1. K2Sn2(PH3) [P21/c]: ML-r2SCAN+rVV10 predicted smallest same-k valence-to-conduction gap with SOC 1.39 eV
2. monoclinic HgSrO2 [C2/m]: ML-HSE06 predicted smallest same-k valence-to-conduction gap with SOC 3.85 eV